A fitted model's guesses for possibly hypothetical materials (not simulated directly)

With ML-r2SCAN, we obtain for amorphous silicon strontium titanium oxynitride (Sr/(Si+Sr+Ti) = 0.2, Ti/(Si+Sr+Ti) = 0.04, N/(N+O) = 0.28) (remark: a learned potential made the glass) a formation energy of -2.44 eV/atom.
With ML-r2SCAN+rVV10 with HSE06 band edges, we obtain for Pnnm FeSe2(101) on Pn-3m Ag2O(110) a VBM of FeSe2 relative to Ag2O of -0.03 eV.
With ML-r2SCAN+rVV10, we obtain for YSbS4 (C2/m, no. 12) an elastic shear modulus of 18.8 GPa.
With ML-r2SCAN+rVV10, we obtain for Rb4CdBr6 (R-3c, no. 167) an electron effective mass m* of 0.44 m_e.
Calculations on V_{P} in Ag3Sn2Ge3P6 (I-43m, no. 217) (in the growth limit that most favours this defect) with ML-r2SCAN with HSE06 band edges (remark: further charges may be stable) yield a midgap formation energy of 1.24 eV.
With ML-r2SCAN+rVV10, we obtain for Rb3Ag2Br5 (C2/m, no. 12) a mh* of 2.81 m_e.
With ML-r2SCAN, we obtain for Ti23Al2Fe10Te30Pd3 (Cm) a formation energy of -0.63 eV/atom.
With ML-r2SCAN, we obtain for Mn3IrN (Pm-3m, no. 221) (remark: without LO-TO splitting) an ω_max(Γ) of 584 1/cm.